# Values estimated by a neural network for possibly hypothetical materials

compound, symmetry, theory, result
Pt₂ScSiC, Cmcm, ML-DFT-r2SCAN, imaginary dielectric function ε_2(633 nm) 17.7
AsO₂F, C2/c, ML-DFT-r2SCAN, vibrational contribution to the free energy at 600 K -23 meV per atom
Cs4Ce2Gd2VS9, P-3m1, ML-r2SCAN+rVV10, estimated direct-gap volume deformation potential a_V 1.84 eV
Sm₂S₃O₁₂, R3̄, ML-r2SCAN+U, longitudinal sound velocity v_L 4.26 km s⁻¹
"copper germanium sulfide (010) (Cc)/silicon(111) (Fd3̄m), coincidence cell 2", -, ML-r2SCAN+rVV10 with HSE06 band edges, conduction-band edge of Cu₂GeS₃ above that of Si 0.07 eV
Cr₂SbC, P6₃/mmc, ML-DFT-r2SCAN, absorptive part of the interband relative permittivity at 1 eV 36.9
GaInAgMg, R3m, ML-DFT-r2SCAN, imaginary dielectric function ε_2(633 nm) 30.7
Ga₅Co₄Cu, P4/mmm, ML-DFT-r2SCAN, maximum integrated spin magnetization within an atomic sphere 0.86 μ_B